Estimated by a model fitted to DFT

Ga2O3 (100) (C2/m) on a CaGa4O7 (100) (C2/c) substrate / ML-estimated r²SCAN+rVV10 / separation work: 1.4 J/m^2
NdZn (110) (Pm-3m) on a Ta (100) (Im-3m) substrate / ML-estimated r²SCAN+rVV10 / separation work: 2.92 J/m^2
Ni3N (0001) (P6322) on a Hf5Ge3 (0001) (P63/mcm) substrate / ML-estimated r²SCAN+rVV10 / separation work: 4.59 J/m^2
Pm-3m NdCd(110) on Cmcm ZrGe2(021) / ML-estimated r²SCAN+rVV10 / separation work: 2.13 J/m^2
MoO2 (10-1) (P21/c) on a La4Ti3O12 (0001) (R-3) substrate / ML-estimated r²SCAN+rVV10 (remark: this method failed a lab check: work of separation) / separation work: 1.06 J/m^2
GaGeTe (0001) (R-3m) on a Sr2PdO3 (001) (Immm) substrate / ML-estimated r²SCAN+rVV10 / separation work: 0.39 J/m^2
Al (111) (Fm-3m) on a Cu3TaSe4 (110) (P-43m) substrate / ML-estimated r²SCAN+rVV10 (remark: this method failed a lab check: work of separation) / separation work: 0.79 J/m^2
P-62m Pd2Ge(11-21) on Fm-3m K2O(110) / ML-estimated r²SCAN+rVV10 (remark: this method failed a lab check: work of separation) / separation work: 1.35 J/m^2
In (110) (I4/mmm) on a SiGe (110) (F-43m) substrate / ML-estimated r²SCAN+rVV10 (remark: this method failed a lab check: work of separation) / separation work: 1.53 J/m^2
TiAl3 (001) (I4/mmm) on a CaZnF4 (101) (I41/a) substrate / ML-estimated r²SCAN+rVV10 (remark: this method failed a lab check: work of separation) / separation work: 1.58 J/m^2
P63/mmc La(0001) on P-3m1 SnSe2(0001) / ML-estimated r²SCAN+rVV10 (remark: this method failed a lab check: work of separation) / separation work: 3.01 J/m^2
Sn (101) (I41/amd) on a ScNbO4 (110) (P2/c) substrate / ML-estimated r²SCAN+rVV10 (remark: this method failed a lab check: work of separation) / separation work: 0.44 J/m^2
Cmcm ScSi(010) on P63/m Nb3S4(10-10) / ML-estimated r²SCAN+rVV10 / separation work: 1.61 J/m^2
In (101) (I4/mmm) on a BaWO4 (001) (I41/a) substrate / ML-estimated r²SCAN+rVV10 (remark: this method failed a lab check: work of separation) / separation work: 0.39 J/m^2
V3B2 (100) (P4/mbm) on a SiC (110) (F-43m) substrate / ML-estimated r²SCAN+rVV10 (remark: this method failed a lab check: work of separation) / separation work: 4.07 J/m^2
TiC (100) (Fm-3m) on a Hf2S (0001) (P63/mmc) substrate / ML-estimated r²SCAN+rVV10 / separation work: 3.78 J/m^2